# Properties predicted by machine learning

ML-r2SCAN+rVV10 run on melt-quenched amorphous GeSb (atomic ratio Ge:Sb = 68:32) (remark: a learned potential made the glass) finished: mass per unit volume = 5.64 g/cm³
ML-r2SCAN+rVV10 run on GdICl2 (P21/m), (20-1) surface finished: IP = 7.13 eV
ML-r2SCAN meta-GGA run on TiMn3Si2Mo4 (R-3m) finished: formation energy = -0.26 eV/atom
ML-r2SCAN+rVV10 run on stack of two KCSeO3F3 monolayers (remark: this method failed a lab check) finished: separation energy per unit area = 0.164 J m-2